These calculated values have been blurred a little, so none is exact

ferroelectric orthorhombic hafnium(IV) oxide, Ta_Hf-La_Hf | approximate HSE06 | (0/−1) charge transition level below the CBM 1.77 eV